ML estimates for known or invented materials (not first-principles results):

V15AgC8 in Cm, C and V on each other's sites, charge: 0
functional: ML-r²SCAN
defect formation energy E_form of a closely spaced antisite pair: 7.20 eV

RaLa2ZnS5 in I4/mcm, Ra and La on each other's sites, charge: 0
functional: ML-r²SCAN
defect formation energy E_form of a closely spaced antisite pair: 1.23 eV

sodium orthosilicate in P-1, O_Na–Na_O double antisite, charge: 0
functional: ML-r²SCAN
defect formation energy E_form of a closely spaced antisite pair: 4.39 eV

V2TaTe2 in Pnma, paired V-on-Ta and Ta-on-V antisites, charge: 0
functional: ML-r2SCAN+rVV10
defect formation energy E_form of a closely spaced antisite pair: 0.83 eV

RhTa in P4/mmm, Ta_Rh–Rh_Ta double antisite, charge: 0
functional: ML-r²SCAN
defect formation energy E_form of a closely spaced antisite pair: 1.38 eV

MgZnTe2 in P-4m2, Mg and Zn on each other's sites, charge: 0
functional: ML-r2SCAN+rVV10
defect formation energy E_form of a closely spaced antisite pair: -0.08 eV

GeSnTe3 in P-31m, Ge_Sn–Sn_Ge double antisite, charge: 0
functional: ML-r2SCAN+rVV10
defect formation energy E_form of a closely spaced antisite pair: 0.61 eV

PdRh in P4/mmm, Rh_Pd–Pd_Rh double antisite, charge: 0
functional: ML-r²SCAN
defect formation energy E_form of a closely spaced antisite pair: 0.05 eV